Predictions of a model fitted to DFT for known or invented materials (not simulated directly)

[ML-r2SCAN] Ba₂As₄PtGa₃ [P4̄m2, #115]: bulk elastic modulus = 65 GPa
[ML-r2SCAN] TaCu₃Ge [P2₁/m, #11]: predicted band gap E_g = 0.00 eV
[ML-HSE06] Zn₂SnSiN₄ [Pmn2₁, #31]: predicted band gap E_g = 2.48 eV
[ML-r2SCAN] Cd dissolved in Pd at 450 K: free energy of solute segregation to grain boundaries = -0.16 eV
[ML-r2SCAN] amorphous SiO₂–HfO₂ dielectric stack whose In–Nb–O interlayer contains 3.6×10¹⁴ cations per square centimetre (50% In and 50% Nb) (remark: a learned potential made the glass; this method failed a lab check; the HfO2 is largely crystalline): threshold-voltage change (ΔV_TH) = -0.139 V
[ML-r2SCAN+rVV10] NdZn [R3m, #160], (011̄5) surface: surface formation energy = 1.16 J/m2
[ML-r2SCAN+rVV10] La₆Ti₃Bi₃C₇ [P3̄m1, #164], (011̄1) surface: workfunction = 3.07 eV
[ML-r2SCAN] MoP deposited on SiGe(100): specific interface energy γ_i = 1.42 J/m2
[ML-r2SCAN] Ni₄C [Cmce, #64]: E_f = 0.11 eV/atom
[ML-r2SCAN+rVV10 with HSE06 band edges] Pt(001) on Ca-ended CaZrO3(010) (orthorhombic perovskite structure): electron injection barrier = 2.54 eV
[ML-r2SCAN+rVV10] cubic KTaO₃(110)/zircon-type ZrSiO₄(100) interface (remark: this method failed a lab check): interface separation energy = 2.09 J/m2
[ML-HSE06 + spin-orbit coupling] Rb₃Sc₃HfSe₈ [R3̄m, #166]: effective mass of holes = 0.50 m₀